These calculated values have been blurred a little, so none is exact.

The approximate DFT-HSE06 value of the energy of segregation to the interface from within Si0.75Ge0.25 for N in place of Ge or Si at the interface of Si0.75Ge0.25 on Si(110) (1.19×10¹⁴ per cm²) (remark: another sort of site lies lower; the alloy is an ordered stand-in) is 0.04 eV.
Q: What is the approximate r2SCAN (Ansatz, unrelaxed, cells: 4) segregation energy relative to the bulk for the phosphorus dopant replacing silicon at site 1 of atomic plane 1 (coordinated by 4 Si) at the interface between silicon and amorphous Ti0.33Si0.67, sample 3? A: -0.62 eV.
For manganese substituted for aluminum or gallium at the interface between Al0.5Ga0.5As and the GaAs(001) substrate (1.56×10¹⁴ per cm²), the approximate DFT-r2SCAN energy of segregation to the interface from within Al0.5Ga0.5As is 0.0 eV.
The approximate DFT-HSE06 number for the energy of the highest saddle point for an impurity jump of diffusion of the S_O-V_O complex in magnesium oxide (Fm-3m, No. 225, rock-salt, net charge 0) is about 4.24 eV.
According to approximate r2SCAN+rVV10 with HSE06 band edges, the VBO (film − the substrate) for AlAs(110)/InGaO3(11-20) equals 3.04 eV.
For a system consisting of selenium occupying the germanium site at the interface of GaAs grown on (001)-oriented germanium (1.55×10¹⁴ per cm²), the approximate DFT-HSE06 shift in band alignment of GaAs with respect to germanium is about 0.40 eV.
